Within ML-r2SCAN meta-GGA, the neutral nitrogen vacancy in Sr6SiTeN2 [Pmn2_1] (N-rich) is found to have a defect formation enthalpy ΔHf of 2.01 eV.

A neutral O vacancy in Gd2Ti2O7 [Fd-3m] (O-rich) was studied in ML-r2SCAN meta-GGA, where its defect formation enthalpy ΔHf equals 5.55 eV.

Within ML-r2SCAN meta-GGA, the neutral nitrogen vacancy in ZnTi2N [C2/m] (N-rich) is found to have a defect formation enthalpy ΔHf of 4.66 eV.

The neutral germanium vacancy in IrLaGe3 [I4mm] (Ge-rich) was studied in ML-r2SCAN meta-GGA, where its defect formation enthalpy ΔHf equals 1.60 eV.

Within ML-r2SCAN+U, the neutral oxygen vacancy in Ti4Sb2O11 [Pc] (O-rich) is found to have a defect formation enthalpy ΔHf of 4.20 eV.

Within ML-r2SCAN+rVV10, the neutral antimony vacancy in Sb3AsTe2 [C2/c] (Sb-rich) is found to have a defect formation enthalpy ΔHf of -0.23 eV.

The neutral platinum vacancy in Y3Ti6Si10Pt18 [P-42m] (Pt-rich) was studied in ML-r2SCAN meta-GGA, where its defect formation enthalpy ΔHf equals 0.84 eV.

Within ML-r2SCAN meta-GGA, the neutral iridium vacancy in IrRh5Cr6 [Immm] (Ir-rich) is found to have a defect formation enthalpy ΔHf of 2.75 eV.

The neutral gallium vacancy in Ga4Hf3La8Ge3 [R-3] (Ga-rich) was studied in ML-r2SCAN meta-GGA, where its defect formation enthalpy ΔHf equals 2.17 eV.

Within ML-r2SCAN meta-GGA, the neutral copper vacancy in Cu2Al9TaSc6 [Cmcm] (Cu-rich) is found to have a defect formation enthalpy ΔHf of 1.62 eV.

The neutral nitrogen vacancy in MnTi4N2 [Cmcm] (N-rich) was studied in ML-r2SCAN meta-GGA, where its defect formation enthalpy ΔHf equals 4.35 eV.

Within ML-PBE0, a neutral O vacancy in Ba2GeO4 [I4/mmm] (O-rich) is found to have a defect formation enthalpy ΔHf of 4.59 eV.

The neutral nitrogen vacancy in Ca3PuN6 [P6_3/mcm] (N-rich) was studied in ML-r2SCAN meta-GGA, where its defect formation enthalpy ΔHf equals 0.81 eV.

Within ML-r2SCAN meta-GGA, the neutral oxygen vacancy in AlVMgO4 [Imma] (O-rich) is found to have a defect formation enthalpy ΔHf of 6.34 eV.

The neutral oxygen vacancy in Li2GeTeO6 [R3] (O-rich) was studied in ML-r2SCAN meta-GGA, where its defect formation enthalpy ΔHf equals 2.84 eV.

Within ML-r2SCAN+rVV10, a neutral Al vacancy in Ca3HfAl6Te12S2 [R3] (Al-rich) is found to have a defect formation enthalpy ΔHf of 3.16 eV.

The neutral nickel vacancy in IrNi4Hf [F-43m] (Ni-rich) was studied in ML-r2SCAN meta-GGA, where its defect formation enthalpy ΔHf equals 1.46 eV.

Within ML-r2SCAN+rVV10, the neutral indium vacancy in In5P3S3 [Pmm2] (In-rich) is found to have a defect formation enthalpy ΔHf of 3.49 eV.

The neutral oxygen vacancy in SnTiSc2O6 [P-31c] (O-rich) was studied in ML-r2SCAN meta-GGA, where its defect formation enthalpy ΔHf equals 5.76 eV.

The neutral osmium vacancy in Ag3Os4Zr7 [P4/mmm] (Os-rich) was studied in ML-r2SCAN meta-GGA, where its defect formation enthalpy ΔHf equals 2.09 eV.

The neutral selenium vacancy in SnSr4TlSe4 [P-4] (Se-rich) was studied in ML-r2SCAN meta-GGA, where its defect formation enthalpy ΔHf equals 3.84 eV.

The neutral sulfur vacancy in Sb7GeS5 [Cmcm] (S-rich) was studied in ML-r2SCAN meta-GGA, where its defect formation enthalpy ΔHf equals 1.05 eV.

Within ML-r2SCAN+rVV10, the neutral sulfur vacancy in Fe8Tl5ZrPr2S15 [R-3] (S-rich) is found to have a defect formation enthalpy ΔHf of 3.19 eV.

The neutral nitrogen vacancy in NpTh2K3N6 [C2/m] (N-rich) was studied in ML-r2SCAN meta-GGA, where its defect formation enthalpy ΔHf equals 1.68 eV.

Within ML-r2SCAN+rVV10, a neutral O vacancy in NaSiO(OH)3 [P213] (O-rich) is found to have a defect formation enthalpy ΔHf of 4.33 eV.

Within ML-r2SCAN meta-GGA, a neutral Si vacancy in Ag6SiO4(SeO4) [I41/amd] (Si-rich) is found to have a defect formation enthalpy ΔHf of 11.75 eV.

The neutral gallium vacancy in Ga2Hf2Ca3Ba2S12 [C2] (Ga-rich) was studied in ML-r2SCAN+rVV10, where its defect formation enthalpy ΔHf equals 4.34 eV.

Within ML-r2SCAN meta-GGA, the neutral tellurium vacancy in Nb3Te2 [P2_1/m] (Te-rich) is found to have a defect formation enthalpy ΔHf of 2.93 eV.

The neutral oxygen vacancy in GaMg2SiAsO8 [P2] (O-rich) was studied in ML-r2SCAN+U, where its defect formation enthalpy ΔHf equals 3.37 eV.

The neutral zirconium vacancy in ZnZrGe [I4/mmm] (Zr-rich) was studied in ML-r2SCAN meta-GGA, where its defect formation enthalpy ΔHf equals 2.94 eV.

Within ML-r2SCAN meta-GGA, the neutral lanthanum vacancy in Pt9CoAl8La11Ca3 [Amm2] (La-rich) is found to have a defect formation enthalpy ΔHf of 2.36 eV.

The neutral indium vacancy in Ag12In2HoLi3Sb4 [P2/m] (In-rich) was studied in ML-r2SCAN+rVV10, where its defect formation enthalpy ΔHf equals 0.96 eV.